Estimated by a model fitted to DFT

With estimated r²SCAN, we obtain for migration of the Fe interstitial in 4H-CSi (triply positive) a migration barrier of 2.78 eV. Calculations on migration of the Cr interstitial in rutile GeO2 (singly positive) with ML-estimated r²SCAN yield a migration barrier of 0.52 eV. With ML-r²SCAN, we obtain for migration of the Ni interstitial in GaSb (singly positive) a migration barrier of 0.22 eV. With estimated HSE, we obtain for P migration by the vacancy mechanism in Al2O3 [R-3c] (corundum, on O's site, paired with a vacancy of O, charge +1) a migration barrier of 2.68 eV. Calculations on migration of the Co interstitial in AlAs (net charge 0) with ML-r²SCAN yield a migration barrier of 0.44 eV. Calculations on migration of the Ga interstitial in bulk 2H-Se2W (net charge 0) with surrogate HSE yield a migration barrier of 1.32 eV. Calculations on migration of the Br interstitial in zircon-type O4SiZr (singly negative) with estimated r²SCAN yield a migration barrier of 0.15 eV. With ML-estimated r²SCAN, we obtain for diffusion of Ca-site Be via Ca vacancies in fluorite-type CaF2 (doubly negative) a migration barrier of 1.38 eV. With estimated HSE, we obtain for migration of the Mg interstitial in tetragonal OSn (doubly positive) a migration barrier of 0.62 eV. With estimated HSE, we obtain for migration of the N interstitial in rhombohedral AlLaO3 (singly positive) a migration barrier of 1.88 eV. With ML-predicted r²SCAN, we obtain for Cl migration by the interstitial mechanism in WS2 [P63/mmc] (bulk 2H, charge -1) a migration barrier of 1.02 eV. With ML-r²SCAN, we obtain for migration of the Ga interstitial in α-quartz O2Si (singly positive) a migration barrier of 0.39 eV. Calculations on diffusion of Ti-site Ba via Ti vacancies in anatase O2Ti (net charge -6) with ML-predicted r²SCAN yield a migration barrier of 2.26 eV. Calculations on migration of the C interstitial in ordered zinc-blende Si0.5Ge0.5 (doubly negative) with ML-r²SCAN yield a migration barrier of 0.84 eV. With ML-r²SCAN, we obtain for Be migration by the interstitial mechanism in BAs [F-43m] (zinc-blende, charge 0) a migration barrier of 0.89 eV. Calculations on migration of the Ru interstitial in rhombohedral LiO3Ta (net charge +4) with surrogate r²SCAN yield a migration barrier of 2.68 eV. With surrogate HSE, we obtain for migration of the Be interstitial in β-N4Si3 (net charge 0) a migration barrier of 0.64 eV. With ML-predicted r²SCAN, we obtain for diffusion of B-site Be via B vacancies in zinc-blende BN (net charge -4) a migration barrier of 3 eV. Calculations on migration of the Hf interstitial in orthorhombic N2OSi2 (net charge +4) with ML-estimated HSE yield a migration barrier of 1.58 eV. Calculations on diffusion of La-site P via La vacancies in hexagonal La2O3 (singly negative) with surrogate r²SCAN yield a migration barrier of 2.44 eV. With ML-r²SCAN, we obtain for Hf migration by the vacancy mechanism in ZnS [F-43m] (zinc-blende, on Zn's site, paired with a vacancy of Zn, charge -2) a migration barrier of 1.62 eV. Calculations on migration of the Zn interstitial in cuprite Cu2O (net charge 0) with ML-estimated r²SCAN yield a migration barrier of 0.4 eV. With surrogate HSE, we obtain for diffusion of Cd-site Ge via Cd vacancies in CdTe (net charge 0) a migration barrier of 1.81 eV. Calculations on migration of the Fe interstitial in ordered ferroelectric Hf0.5Zr0.5O2 (net charge 0) with ML-estimated r²SCAN yield a migration barrier of 1.59 eV. Calculations on diffusion of Hf-site C via Hf vacancies in polar orthorhombic HfO2 (net charge -4) with ML-predicted r²SCAN yield a migration barrier of 2.82 eV. Calculations on migration of the Zr interstitial in rhombohedral FOY (net charge +4) with estimated r²SCAN yield a migration barrier of 2.14 eV. Calculations on migration of the Pt interstitial in β-Ga2O3 (net charge +4) with ML-HSE yield a migration barrier of 1.77 eV. Calculations on migration of the Sb interstitial in tetragonal O2Zr (singly positive) with ML-HSE yield a migration barrier of 1.27 eV. Calculations on Ti migration by the interstitial mechanism in BeO [P63mc] (wurtzite, charge +2) with ML-predicted r²SCAN yield a migration barrier of 1.51 eV. Calculations on migration of the O interstitial in AsGa (net charge 0) with ML-estimated r²SCAN yield a migration barrier of 1.96 eV. With estimated r²SCAN, we obtain for migration of the Sn interstitial in bixbyite O3Sc2 (net charge +4) a migration barrier of 2.15 eV. Calculations on diffusion of Ti-site H via Ti vacancies in hcp Ti with ML-estimated r²SCAN yield a migration barrier of 0.8 eV.